Within ML-DFT-r2SCAN, a (10-10) slab of rhombohedral Li4Hf3O8 (space group R-3m, No. 166) is found to have a VBM depth below vacuum of 5.83 eV.